Surrogate-model predictions

At the ML-estimated r²SCAN+rVV10 level, the Ca<sub>2</sub>Ge(100) (Pnma)/InSb(100) (F-43m) interface shows a work of separation of 1.2 J/m².
According to ML-estimated r²SCAN+rVV10, the Al(100) (Fm-3m)/Pb<sub>2</sub>ZrTiO<sub>6</sub>(110) (I4mm) [perovskite (100)] interface (remark: this method failed a lab check: work of separation) has a work of separation of 1.47 J/m².